Predictions of a model fitted to DFT

C13H14N2O3S [P-1] by ML-r2SCAN+rVV10 -> estimated V(∂Eg^dir/∂V) 0.92 eV
ZnV3O8 [Cm] by ML-r2SCAN+U -> estimated V(∂Eg^dir/∂V) 2.03 eV